A fitted model's guesses for real and hypothetical materials (not first-principles results)

Calculations on Ca3Sc2Cd2Au4 (space group P4/mmm) with ML-r²SCAN yield a ħω_p of 4.13 eV.